Machine-learning estimates, not calculations

Q: What does ML-estimated r2SCAN+rVV10 give for hexagonal titanium (10-10)/cubic vanadium nitride (100)?
A: The W_sep is 4.57 J/m².

Q: What does ML-estimated r2SCAN+rVV10 give for orthorhombic copper monotelluride (001)/rhombohedral Ga3PO7 (11-20) (remark: this method failed a lab check: work of separation)?
A: The W_sep is 0.26 J/m².

Q: What does ML-estimated r2SCAN+rVV10 give for tantalum nitride (10-10) [P-6m2]/tetragonal NaMgAs (001) (remark: this method failed a lab check: work of separation)?
A: The W_sep is 0.59 J/m².

Task: estimate the ML-estimated r2SCAN+rVV10 result for cubic indium arsenide (110)/orthorhombic barium metasilicate (001).
Answer: W_sep 0.41 J/m²

Q: What does ML-estimated r2SCAN+rVV10 give for tantalum nitride (10-10) [P-62m]/rhombohedral LiRhO2 (0001) (remark: this method failed a lab check: work of separation)?
A: The W_sep is 2.62 J/m².

Task: estimate the ML-estimated r2SCAN+rVV10 result for hexagonal LiPd (10-11)/hexagonal niobium diboride (10-11).
Answer: W_sep 2.53 J/m²

Task: estimate the ML-estimated r2SCAN+rVV10 result for orthorhombic tantalum(V) nitride (001)/rhombohedral boron subarsenide (01-12).
Answer: W_sep 2.13 J/m²

Task: estimate the ML-estimated r2SCAN+rVV10 result for P6/mmm TiB2(0001) on F-43m YNiSb(110) (remark: this method failed a lab check: work of separation).
Answer: W_sep 3.46 J/m²

Q: What does ML-estimated r2SCAN+rVV10 give for C2/c Pd5B2(100) on R-3m PtCoO2(0001)?
A: The W_sep is 4.84 J/m².

Task: estimate the ML-estimated r2SCAN+rVV10 result for cubic rubidium hexachloroplumbate (110)/orthorhombic calcium metaniobate (010).
Answer: W_sep 0.32 J/m²

Q: What does ML-estimated r2SCAN+rVV10 give for Cmcm ZrSi2(021) on P4/nmm LaOF(101) (remark: this method failed a lab check: work of separation)?
A: The W_sep is 1.06 J/m².

Q: What does ML-estimated r2SCAN+rVV10 give for cubic rhodium (100)/orthorhombic Cu3Al (001)?
A: The W_sep is 4.23 J/m².

Q: What does ML-estimated r2SCAN+rVV10 give for C2/m CuAl(11-2) on C2/m Sr2Ru3O10(100)?
A: The W_sep is 2.95 J/m².

Task: estimate the ML-estimated r2SCAN+rVV10 result for cubic silver (100)/rhombohedral Ca2AsI (10-14) (remark: this method failed a lab check: work of separation).
Answer: W_sep 0.92 J/m²

Task: estimate the ML-estimated r2SCAN+rVV10 result for the tugarinovite-type molybdenum dioxide (100)–niobium (110) interface (remark: this method has passed no lab check, and failed one on pairs that react).
Answer: W_sep 3.15 J/m²

Q: What does ML-estimated r2SCAN+rVV10 give for P63/mmc Mg(10-10) on Fm-3m NaF(100) (remark: this method failed a lab check: work of separation)?
A: The W_sep is 0.4 J/m².

Q: What does ML-estimated r2SCAN+rVV10 give for hexagonal Hf3Al3C5 (0001)/hexagonal Ru2B3 (10-10)?
A: The W_sep is 3.6 J/m².

Task: estimate the ML-estimated r2SCAN+rVV10 result for trigonal zirconium ditelluride (0001)/cubic HoRh (111).
Answer: W_sep 1.59 J/m²

Task: estimate the ML-estimated r2SCAN+rVV10 result for cubic neodymium monosulfide (100)/rhombohedral trinickel diselenide (10-11).
Answer: W_sep 1.6 J/m²

Task: estimate the ML-estimated r2SCAN+rVV10 result for Pnma NiGe(001) on Fm-3m Co2MnSi(111).
Answer: W_sep 3.73 J/m²

Task: estimate the ML-estimated r2SCAN+rVV10 result for tetragonal dizirconium silicide (101)/monoclinic lutetium tantalate (010) (remark: this method failed a lab check: work of separation).
Answer: W_sep 1.32 J/m²

Q: What does ML-estimated r2SCAN+rVV10 give for P63/mmc WS2(0001) on P21/c LaTaO4(001)?
A: The W_sep is 0.42 J/m².

Q: What does ML-estimated r2SCAN+rVV10 give for hexagonal LiPd (10-10)/cubic sodium (110)?
A: The W_sep is 1.52 J/m².

Task: estimate the ML-estimated r2SCAN+rVV10 result for cubic zirconium dodecaboride (111)/orthorhombic aluminum tetraoxycarbide (110) (remark: this method failed a lab check: work of separation).
Answer: W_sep 1.52 J/m²

Q: What does ML-estimated r2SCAN+rVV10 give for the β-NaFeO2-type magnesium silicon nitride (100)–ruthenium aluminide (110) interface (remark: this method failed its lab check)?
A: The W_sep is 2.22 J/m².

Q: What does ML-estimated r2SCAN+rVV10 give for cubic ThRh3 (100)/tetragonal praseodymium oxychloride (001) (remark: this method failed a lab check: work of separation)?
A: The W_sep is 1.08 J/m².

Q: What does ML-estimated r2SCAN+rVV10 give for hexagonal hafnium (0001)/hexagonal holmium (10-10)?
A: The W_sep is 3.03 J/m².

Task: estimate the ML-estimated r2SCAN+rVV10 result for tetragonal Ir3Si (101)/cubic VIr3 (111).
Answer: W_sep 5.64 J/m²

Task: estimate the ML-estimated r2SCAN+rVV10 result for orthorhombic Pd7Se4 (010)/cubic vanadium nitride (100).
Answer: W_sep 1.56 J/m²

Q: What does ML-estimated r2SCAN+rVV10 give for orthorhombic Cu3Al (001)/cubic iron (100)?
A: The W_sep is 3.09 J/m².

Task: estimate the ML-estimated r2SCAN+rVV10 result for I41/amd Mo2N(101) on Pm-3n Cr3Si(100).
Answer: W_sep 5.33 J/m²

Task: estimate the ML-estimated r2SCAN+rVV10 result for the lithiophosphate-type lithium phosphate (010)–cerium (001) interface (remark: this method failed a lab check: a work of adhesion's change between two substrates).
Answer: W_sep 0.71 J/m²